Estimates for ideal, clean interfaces

estimated r2SCAN+rVV10 gives fcc Co(100) deposited on orthorhombic PbBr2(101) (remark: this method failed a lab check: work of separation) an ideal work of separation of 0.99 J/m^2. estimated r2SCAN+rVV10 gives R-3m HgIn(10-14) on Pnma TcP3(100) (remark: this method failed a lab check: work of separation) an ideal work of separation of 1.45 J/m^2. estimated r2SCAN+rVV10 gives Heusler Co2MnGe(110) deposited on cubic ScSe(100) an ideal work of separation of 2.1 J/m^2. estimated r2SCAN+rVV10 predicts that Fm-3m TaN(100) on Pm-3m FeRh(110) has an ideal work of separation of 2.51 J/m^2. estimated r2SCAN+rVV10 predicts that hexagonal Sc5Si3(10-10) deposited on rhombohedral MoB2(10-14) has an ideal work of separation of 3.78 J/m^2. estimated r2SCAN+rVV10 predicts that cubic GaP(110) deposited on rhombohedral CaCN2(11-20) has an ideal work of separation of 0.77 J/m^2. estimated r2SCAN+rVV10 predicts that cubic BeSe(110) deposited on orthorhombic Gd3NbO7(100) has an ideal work of separation of 1.59 J/m^2. estimated r2SCAN+rVV10 gives rock-salt LaBi(100) deposited on hexagonal Ti2InN(10-10) an ideal work of separation of 1.06 J/m^2. estimated r2SCAN+rVV10 gives orthorhombic Zr3AlN(010) deposited on trigonal CaZn2P2(0001) (remark: this method failed a lab check: work of separation) an ideal work of separation of 2.64 J/m^2. estimated r2SCAN+rVV10 gives the LiGaO2(010) (β-NaFeO2 structure)–Ta(110) interface (remark: this method failed a lab check: a work of adhesion's change between two substrates) an ideal work of separation of 2.6 J/m^2. estimated r2SCAN+rVV10 gives P6/mmm TiB2(10-12) on Pnma PtSi(100) an ideal work of separation of 3.55 J/m^2. estimated r2SCAN+rVV10 gives tetragonal Ir3Si(001) deposited on anti-ThCr2Si2-type Gd2BiO2(101) an ideal work of separation of 2.44 J/m^2. estimated r2SCAN+rVV10 gives monoclinic CuAl(001) deposited on orthorhombic OsP2(101) (remark: this method failed a lab check: work of separation) an ideal work of separation of 2.58 J/m^2. estimated r2SCAN+rVV10 predicts that tetragonal Ba2ZrO4(001) deposited on rock-salt LiH(100) has an ideal work of separation of 0.66 J/m^2. estimated r2SCAN+rVV10 gives cubic NiMnSb(110) deposited on loellingite FeAs2(101) (remark: this method failed a lab check: work of separation) an ideal work of separation of 2.14 J/m^2. estimated r2SCAN+rVV10 predicts that hexagonal WS2(0001) deposited on cubic PtP2(110) has an ideal work of separation of 0.3 J/m^2. estimated r2SCAN+rVV10 gives B2 TiTc(111) deposited on rhombohedral Ga2O3(0001) (remark: this method failed a lab check: work of separation) an ideal work of separation of 2.86 J/m^2. estimated r2SCAN+rVV10 predicts that hexagonal MoSe2(0001) deposited on cubic CaSe(100) has an ideal work of separation of 0.34 J/m^2. estimated r2SCAN+rVV10 gives orthorhombic PtGe2(010) deposited on B2 TbMg(100) an ideal work of separation of 2.98 J/m^2. estimated r2SCAN+rVV10 predicts that β′-TaRu(110) deposited on rock-salt NdTe(100) has an ideal work of separation of 2.28 J/m^2. estimated r2SCAN+rVV10 predicts that hexagonal TiSe(10-10) deposited on hexagonal Re(10-10) has an ideal work of separation of 3.12 J/m^2. estimated r2SCAN+rVV10 gives Cmcm Pd3S(001) on P63/mmc Ti3Al(20-21) an ideal work of separation of 3.84 J/m^2. estimated r2SCAN+rVV10 gives AlB2-type YSi2(10-11) deposited on rock-salt ErAs(100) an ideal work of separation of 1.08 J/m^2. estimated r2SCAN+rVV10 predicts that fcc Al(100) deposited on cubic LaRu2(100) has an ideal work of separation of 3.59 J/m^2. estimated r2SCAN+rVV10 predicts that tetragonal PdHg(110) deposited on rhombohedral KLuS2(10-11) (remark: this method failed a lab check: work of separation) has an ideal work of separation of 0.48 J/m^2. estimated r2SCAN+rVV10 gives trigonal Ge2Sb2Te5(0001) deposited on trigonal Li2CeP2(0001) an ideal work of separation of 0.43 J/m^2. estimated r2SCAN+rVV10 gives P4/mmm FePd(001) on Pm-3m Pd3Sn(111) an ideal work of separation of 3.44 J/m^2. estimated r2SCAN+rVV10 predicts that Pm-3m TiIr3(110) on Fm-3m Ca(100) has an ideal work of separation of 2.95 J/m^2. estimated r2SCAN+rVV10 predicts that monoclinic Ni3Sn4(001) deposited on orthorhombic SrZrO3(010) (remark: this method failed a lab check: work of separation) has an ideal work of separation of 1.2 J/m^2. estimated r2SCAN+rVV10 gives α-MoGe2(001) deposited on hexagonal Ru(0001) an ideal work of separation of 4.19 J/m^2. estimated r2SCAN+rVV10 predicts that the BiOCl(001) (matlockite structure)–Ti(0001) interface (remark: this method failed a lab check: a work of adhesion's change between two substrates) has an ideal work of separation of 2.15 J/m^2. estimated r2SCAN+rVV10 gives tetragonal Sn(110) deposited on orthorhombic CaTi2O4(001) an ideal work of separation of 1.38 J/m^2.